# Learned estimates of DFT results for materials that may not exist (not simulated directly)

Formula, Symmetry, Case, Method, Adsorption energy of H by RPBE [eV]
Li4Ba3Ga, Immm, (112) face, ML-RPBE, -0.6